Estimates, from a fitted model

The ML-estimated resistivity of Pr(Bi3Ru)4 (room temperature) is 734 μΩ-cm.